Machine-learning estimates, not calculations

Crystal & Symmetry & System & Theory & Remark & Result \\
\hline
InGaZnO4 & P2/m & Ba on In's site next to Mn on Ga's site, an ordered alloy & surrogate HSE06 & - & binding energy (positive if they attract) (Fermi level at the valence band's top) -0.2 eV \\
monoclinic ZrO2 & - & tungsten-for-zirconium substitution complexed with a strontium-for-zirconium substitution & surrogate HSE06 & shallow levels aren't counted & transition level above valence band (+2/0) 0.88 eV \\
HfZrO4 & Pc & zinc-for-zirconium substitution complexed with an iron-for-zirconium substitution, an ordered alloy & ML-estimated HSE06 & shallow levels aren't counted & transition level above valence band (-3/-4) 3.55 eV \\
α-quartz SiO2 & P3221 & selenium-for-oxygen substitution complexed with a selenium-for-oxygen substitution & ML-predicted HSE06 & - & binding energy (positive if they attract) (Se_O(0) + Se_O(+1) → Se_O–Se_O(+1)) 0.89 eV \\
diamond cubic Si & - & interstitial vanadium complexed with a substitutional platinum dopant & ML-HSE06 & - & binding energy (positive if they attract) (Pt_Si(-1) + vanadium_i(+1) → Pt_Si–vanadium_i(0)) 1.47 eV \\
α-Al2O3 & - & indium-for-aluminum substitution complexed with a germanium-for-aluminum substitution & ML-estimated HSE06 & - & binding energy (positive if they attract) (Ge_Al(-1) + In_Al(0) → Ge_Al–In_Al(-1)) 0.15 eV \\
wurtzite ZnO & P63mc & zirconium-for-zinc substitution complexed with a silver-for-zinc substitution & estimated HSE06 & - & binding energy (positive if they attract) (Ag_Zn(-1) + Zr_Zn(+2) → Ag_Zn–Zr_Zn(+1)) 1.06 eV \\
rhombohedral LaAlO3 & R-3c & sodium-for-aluminum substitution complexed with a gallium-for-aluminum substitution & ML-estimated HSE06 & - & binding energy (positive if they attract) (Fermi level at the conduction band's bottom) 0 eV \\
ZrSiO4 & I41/amd & interstitial iron complexed with a lanthanum-for-zirconium substitution & estimated HSE06 & shallow levels aren't counted & transition level above valence band (0/-1) 4.61 eV \\
4H-SiC & - & missing carbon atom complexed with a chlorine-for-silicon substitution & surrogate HSE06 & - & binding energy (positive if they attract) (Cl_Si(+1) + v_C(0) → Cl_Si–v_C(+1)) 3.61 eV \\
AlN & P63mc & migration of the I_N–V_N pair, wurtzite, charge state +3 & ML-r²SCAN & - & migration barrier 4.59 eV \\
LiTaO3 & R3c & diffusion of interstitial zirconium, rhombohedral, charge state +4 & estimated r²SCAN & - & migration barrier 3.48 eV \\
diamond-cubic Ge & - & interstitial copper complexed with interstitial carbon & ML-estimated HSE06 & shallow levels aren't counted & transition level above valence band (0/-1) 0.72 eV \\
CuAu-I ordered InGaAs2 & - & interstitial vanadium complexed with interstitial hydrogen, an ordered alloy & ML-predicted HSE06 & - & binding energy (positive if they attract) (Fermi level at the conduction band's bottom) 0.38 eV \\
bixbyite In2O3 & Ia-3 & vacancy of O next to interstitial Be & ML-predicted HSE06 & - & binding energy (positive if they attract) (Fermi level at mid-gap) -1.27 eV \\
monoclinic HfO2 & P21/c & titanium-for-hafnium substitution complexed with a copper-for-hafnium substitution & ML-estimated HSE06 & shallow levels aren't counted & transition level below conduction band (+1/0) 5.15 eV \\
GaN & P63mc & diffusion of interstitial silver, wurtzite, charge state +1 & surrogate HSE06 & - & migration barrier 0.81 eV \\
rutile SnO2 & P42/mnm & Si on Sn's site next to a vacancy of O & ML-predicted HSE06 & - & binding energy (positive if they attract) (Si_Sn(0) + v_O(+2) → Si_Sn–v_O(+2)) 0.85 eV \\
TiO2 & P42/mnm & P migration by the interstitial mechanism, rutile, charge +1 & ML-HSE06 & - & migration barrier 1.11 eV \\
β-Si3N4 & P63/m & scandium-for-silicon substitution complexed with a sodium-for-silicon substitution & surrogate HSE06 & shallow levels aren't counted & transition level above valence band (-3/-4) 3.33 eV \\
α-BeO & - & lithium-for-beryllium substitution complexed with a calcium-for-beryllium substitution & ML-estimated HSE06 & - & binding energy (positive if they attract) (Ca_Be(+1) + Li_Be(0) → Ca_Be–Li_Be(+1)) 0.59 eV \\
cubic BAs & F-43m & indium-for-boron substitution complexed with an iron-for-boron substitution & estimated HSE06 & - & binding energy (positive if they attract) (Fe_B(+1) + In_B(0) → Fe_B–In_B(+1)) 0.14 eV \\
hexagonal La2O3 & P-3m1 & Na on La's site next to Sc on La's site & ML-estimated HSE06 & - & binding energy (positive if they attract) (Na_La(0) + Sc_La(0) → Na_La–Sc_La(0)) 0.52 eV \\
zinc-blende GaP & - & interstitial nickel complexed with interstitial cobalt & ML-estimated HSE06 & - & binding energy (positive if they attract) (Co_i(+1) + Ni_i(+1) → Co_i–Ni_i(+2)) -0.18 eV \\
2H-WS2 & - & zinc-for-tungsten substitution complexed with a selenium-for-sulfur substitution & estimated HSE06 & - & binding energy (positive if they attract) (between neutral defects) 0.19 eV \\
ZnTe & F-43m & Si on Te's site next to a vacancy of Zn & ML-HSE06 & shallow levels aren't counted & transition level above valence band (-2/-3) 1.6 eV \\
Cu2O & Pn-3m & C on O's site next to Si on Cu's site & estimated HSE06 & - & binding energy (positive if they attract) (between neutral defects) 2.15 eV \\
fluorite CeO2 & - & interstitial copper complexed with a zirconium-for-cerium substitution & ML-estimated HSE06 & - & binding energy (positive if they attract) (between neutral defects) 0.62 eV \\